Surrogate-model predictions for known or invented materials

ML-HSE06 hybrid DFT predicts that monoclinic Ta₂BeSiO₈ (space group P2₁) has a predicted band-gap energy of 4.97 eV.